Compound & Functional & Remark & Work of separation [J/m²] \\
\hline
MnSc$_{2}$Se$_{4}$ homobilayer & ML-r2SCAN+rVV10 & this method failed a lab check & 0.31 \\